Machine-learning estimates, not calculations

ML-predicted r2SCAN+rVV10 predicts that AgLaOS(102) covered by tetragonal BaTiO3(100) has a work of separation of 1.58 J/m^2.

ML-predicted r2SCAN+rVV10 gives Ga2AsP(112) [zincblende (110)] covered by HgCdTe2(100) [zincblende (110)] a work of separation of 0.54 J/m^2.

ML-predicted r2SCAN+rVV10 gives TlAgTe(001) covered by FeSe2(010) a work of separation of 0.66 J/m^2.

ML-predicted r2SCAN+rVV10 predicts that rhombohedral Ga2O3(0001) covered by Cu3Ge(001) (remark: this method failed a lab check: work of separation) has a work of separation of 1.34 J/m^2.

ML-predicted r2SCAN+rVV10 predicts that CoSi2(110) covered by Al(111) has a work of separation of 2.67 J/m^2.

ML-predicted r2SCAN+rVV10 predicts that ScVO4(101) covered by TaAs(001) (remark: this method failed a lab check: work of separation) has a work of separation of 2.15 J/m^2.

ML-predicted r2SCAN+rVV10 gives Zr3Si(100) covered by FeRh(100) a work of separation of 3.7 J/m^2.

ML-predicted r2SCAN+rVV10 predicts that MgTi2O5(001) covered by Re(0001) (remark: this method failed a lab check: work of separation) has a work of separation of 1.86 J/m^2.

ML-predicted r2SCAN+rVV10 gives CuGaS2(101) covered by NaN3(11-20) a work of separation of 0.91 J/m^2.

ML-predicted r2SCAN+rVV10 predicts that Ga(111) covered by In(110) has a work of separation of 1.16 J/m^2.

ML-predicted r2SCAN+rVV10 predicts that Pm-3m AuZn(110) on Cmmm Ta5B6(010) has a work of separation of 3.07 J/m^2.

ML-predicted r2SCAN+rVV10 gives TaRu(111) covered by Pd3S(001) a work of separation of 4.28 J/m^2.